Estimates from a network trained on simulations for known or invented materials (not simulated directly)

ML-r²SCAN+rVV10 run on a-ZrO₂-SrO (29 mol% SrO, balance ZrO₂) (remark: a learned potential made the glass) finished: E = 103 GPa
ML-r²SCAN+rVV10 run on fcc Cu(111) grown on hexagonal Na₃Sb(101̄1) (remark: this method failed a lab check) finished: work of separation = 0.97 J/m^2
ML-r²SCAN run on Cu₆GaZn₅ (Cmmm) finished: modulus of rigidity (G) = 43.5 GPa
ML-r²SCAN run on In4Sb3P2Au6 (P-62m) finished: modulus of rigidity (G) = 19.8 GPa
ML-r²SCAN+rVV10 run on BiCa₃P (Pnma) finished: modulus of rigidity (G) = 22.0 GPa
ML-r²SCAN+rVV10 run on C15H23AlSi (P-1) finished: effective mass (holes) = 7.7 m0
ML-r²SCAN+rVV10 with HSE06 band edges run on Ir(001)/BaF₂(111) (fluorite type) interface finished: ΦBn = 4.16 eV
ML-r²SCAN+rVV10 run on C₁₀H₁₀Cl₄MnRh₂ (C2/c) finished: electron band mass = 5.6 m0
ML-r²SCAN run on Ga₅O₁₂Tb₃ (Ia3̄d), (110) surface (remark: 4f levels left out) finished: VBM depth below vacuum = 6.06 eV
ML-DD-RSH-CAM run on GeS2 (P21/c), S vacancy (remark: further charges may be stable) finished: E(-1/0) - E_VBM = 3.48 eV
ML-HSE06 + spin-orbit coupling run on GaAs0.6875P0.3125/Al0.5In0.5As on GaAs(001) (remark: this method failed a lab check) finished: VBO (GaAs₀.₆₈₇₅P₀.₃₁₂₅ − Al₀.₅In₀.₅As) = 0.02 eV
ML-r²SCAN+rVV10 run on CuPd(110)/WO₃(001) (monoclinic tungsten trioxide type) interface (remark: this method failed a lab check) finished: work of separation = 0.74 J/m^2
ML-r²SCAN+rVV10 run on a-Hf₀.₅₈Sc₀.₄₂OxNy (N/(N+O) = 0.25) (remark: a learned potential made the glass) finished: material density = 7.55 g cm⁻³
ML-r²SCAN run on aeschynite-type CrDyO₆W, (110) surface finished: specific surface energy = 1.43 J/m^2
ML-r²SCAN run on Sr2BeGe2O7 (P-421m), Be and Ge on each other's sites, charge: 0 finished: antisite pair formation energy (nearby sites) = 1.44 eV
ML-r²SCAN run on CoCuIrS₄ (Imma), (001) surface finished: E_vac − EF = 5.42 eV
ML-r²SCAN+rVV10 run on BaBr₆Hf (P3̄1m) finished: effective mass (holes) = 2.05 m0
ML-r²SCAN run on Ga₆MgPd (C2/m), (201̄) surface finished: E_vac − EF = 4.14 eV
ML-r²SCAN run on F₇K₃Si (P4/mbm), (221) surface finished: VBM depth below vacuum = 6.69 eV
ML-r²SCAN+U run on F₁₀FeInPdTl (P2₁/c) finished: modulus of rigidity (G) = 18.0 GPa
ML-r²SCAN+rVV10 run on P6/mmm NbB2(10-11) on P63/mmc WSe2(0001), fit 2 (remark: this method failed a lab check) finished: work of separation = 0.58 J/m^2
ML-r²SCAN+rVV10 with HSE06 band edges run on Fm-3m Al(111) on I4/mmm Ca4P2O(001) (remark: this method failed a lab check) finished: ΦBn = 0.48 eV
an ML model of a dielectric-dependent hybrid + spin-orbit coupling run on interface of β-AlGa₀.₇₅In₀.₂₅O₃ with β-Al₁.₅In₀.₂₅Ga₀.₂₅O₃ grown on β-Al₁.₂₅Ga₀.₇₅O₃(010) (remark: this method failed a lab check) finished: VBO (β-AlIn₀.₂₅Ga₀.₇₅O₃ − β-Al₁.₅In₀.₂₅Ga₀.₂₅O₃) = 0.15 eV
ML-r²SCAN+rVV10 run on Li2PrGaS4 (I-42m) finished: formation energy from the elements = -1.64 eV/atom